All values below are estimates from a machine-learned model of what the named method would give, not calculations or measurements. Some random noise has been added.

Q: What is the ML-estimated HSE06 defect-pair binding energy (all species neutral, positive for attraction) for the Se_P substitutional defect and one Cu atom in an interstitial position side by side in GaP? A: 0.3 eV.
Within ML-estimated HSE06, the pair binding energy (neutral charge states, negative if unbound) for the As-on-Zr substitution and a single Sr atom replacing Hf side by side in HfZrO4 comes to about 4.9 eV.
What does ML-estimated HSE06 give for the pair binding strength (energy by which the neutral pair lies below its separate neutral constituents) of Ge on the Ti sublattice with one Al atom in place of a host Ti atom as its nearest neighbour in TiO2 (I41/amd)? 0.8 eV.
For the binding energy (drop in energy from two distant neutral defects to one neutral pair) of Cu2O with an interstitial Au atom sitting right next to an interstitial Au atom, ML-estimated HSE06 yields 1.28 eV.
For Na on the Ti sublattice and Zn substituting for Ti on neighbouring sites in rutile TiO2, the association energy (energy released on pairing, with all species neutral) expected from ML-estimated HSE06 is about -1.3 eV.
The ML-estimated HSE06 prediction for the pairing energy (isolated neutral defects minus neutral pair, positive if bound) of an interstitial vanadium atom immediately neighbouring a single Li interstitial in TiO2 (P42/mnm) is about 0.15 eV.
Applied to a single C atom replacing Al directly beside the Ti-on-Al substitution in Al2O3 (R-3c) (remark: all defects neutral), ML-estimated HSE06 gives the defect-defect binding energy as about 0.33 eV.
The entry for interstitial Cl in the first coordination shell of the Ni interstitial in BAs records the ML-estimated HSE06 binding energy (cost of moving the two defects far apart, all species neutral) as about 1.1 eV.
For the Bi_Ga substitutional defect and O at an interstitial site in adjacent positions in the GaN (P63mc) lattice, the ML-estimated HSE06 binding energy (drop in energy from two distant neutral defects to one neutral pair) is about 2.5 eV.
System: the 1NN complex of one F atom in an interstitial position with one B atom in place of a host Ga atom in GaAs; functional: ML-estimated HSE06; binding energy (cost of moving the two defects far apart, all species neutral): 0.4 eV.
Within the ML-estimated HSE06 approximation, the defect-pair binding energy (all species neutral, positive for attraction) for SrTiO3 containing Re substituting for Ti and an extra Cl atom between lattice sites as nearest neighbours takes the value about 1.79 eV.
The entry for β-Si3N4 with a single Y atom replacing Si sitting right next to the Pd_i defect records the ML-estimated HSE06 binding energy (neutral pair relative to its separate neutral parts, positive if bound) as 3.9 eV.
[ML-estimated HSE06] The pair binding energy (energy of the isolated neutral defects minus that of the neutral pair) for the H interstitial and the Nb_i defect in adjacent positions in the rutile TiO2 lattice is -0.1 eV.
